Estimated by a model fitted to DFT

Calculations on P42/mnm MoO2(100) on Fm-3m K2O(110) with ML-r²SCAN+rVV10 (remark: this method failed a lab check: work of separation) yield an interfacial work of separation of 1.13 J/m². With ML-r²SCAN+rVV10, we obtain for R-3m Y2C(0001) on P63/mmc WS2(0001) (remark: this method failed a lab check: work of separation) an interfacial work of separation of 1.63 J/m². With ML-r²SCAN+rVV10, we obtain for fcc gold(100) on top of cubic cesium hydride (110) (remark: this method failed a lab check: work of separation) an interfacial work of separation of 1.1 J/m². Calculations on the thallium(0001)–titanium dioxide (001) (anatase structure) interface with ML-r²SCAN+rVV10 (remark: this method failed a lab check: a work of adhesion's change between two substrates) yield an interfacial work of separation of 0.53 J/m². Calculations on rhombohedral B13C2(0001) on top of tetragonal tin dioxide (101) with ML-r²SCAN+rVV10 (remark: this method failed a lab check: work of separation) yield an interfacial work of separation of 4.53 J/m². With ML-r²SCAN+rVV10, we obtain for P4/mmm MnPt(101) on Fm-3m PbTe(100) (remark: this method failed a lab check: work of separation) an interfacial work of separation of 1.41 J/m². With ML-r²SCAN+rVV10, we obtain for hexagonal Nb3Se4(10-10) on top of cubic cadmium selenide (110) (remark: this method failed a lab check: work of separation) an interfacial work of separation of 0.78 J/m². Calculations on rhombohedral molybdenum disulfide (0001) on top of tetragonal Cu2CdSiTe4(103) with ML-r²SCAN+rVV10 yield an interfacial work of separation of 0.27 J/m².